crystal & method & remark & formation energy [eV/atom] \\
\hline
a-Te$_{0.63}$Ga$_{0.2}$Si$_{0.17}$ & ML-r2SCAN+D3 & a learned potential made the glass & -0.1 \\
amorphous silicon strontium yttrium oxynitride (Sr/(Si+Sr+Y) = 0.44, Y/(Si+Sr+Y) = 0.05, N/(N+O) = 0.27) & ML-r2SCAN meta-GGA & a learned potential made the glass & -2.6 \\
amorphous aluminum silicon oxynitride (Si/(Al+Si) = 0.43, N/(N+O) = 0.16) & ML-r2SCAN meta-GGA & a learned potential made the glass & -2.7 \\
amorphous Si69Mg31 oxynitride with 30% N & ML-r2SCAN meta-GGA & a learned potential made the glass & -2.3 \\